Q: What does ML-r2SCAN+rVV10 give for Cr4Te4S (C2/m, monoclinic)?
A: The interband ε2 (1.25 eV) is 12.5.